Machine-learning estimates, not calculations

{"formula": "Bi2Ru2O7 (111)/Ta (111) interface", "xc": "ML-predicted r2SCAN+rVV10", "W_sep [J/m2]": 4.75}
{"formula": "P4/mmm TiAl(001) on Fd-3m SrPd2(111)", "xc": "ML-predicted r2SCAN+rVV10", "W_sep [J/m2]": 2.57}